Predictions of a model fitted to DFT (not calculations)

compound, symmetry, system, theory, surface energy [J/m²]
SrAg2GeS4(211) slab, "I-42m, No. 121", -, ML-r²SCAN+rVV10, 0.6
Hf3Ir4Al, P4/mmm, (113) surface, ML-r2SCAN, 2.0
ZnSn(NdO3)2(10-14) slab, "R-3, No. 148", -, ML-r2SCAN, 1.2
C4H4BrCsN2O3(10-2) slab, "P21/c, No. 14", -, ML-r²SCAN+rVV10, 0.2
Y2RhAgGa4 intermetallic, "Amm2, No. 38", (100) surface plane, ML-r2SCAN, 1.4
Yb8Y4Al18V3Ru3(10-11) slab, "P-6m2, No. 187", -, ML-r2SCAN, 1.4
sodium chromium selenide (NaCr3Se3), "P63/m, No. 176", (10-10) surface plane, ML-r2SCAN, 0.2
MgGa2SiAs4, I-42m, (001) surface, ML-r2SCAN, 0.8
Sc6Ni7As8Rh, P-3m1, (0001) surface, ML-r2SCAN, 1.1
rubidium titanium oxide (Rb2TiO3), "C2/c, No. 15", (001) surface plane, ML-r2SCAN, 0.4
Li2In3SbO8(100) slab, "P4332, No. 212", -, ML-r2SCAN, 1.1
iridium beryllium silicide (Ir5Be3Si2), "R-3m, No. 166", (01-18) surface plane, ML-r2SCAN, 2.3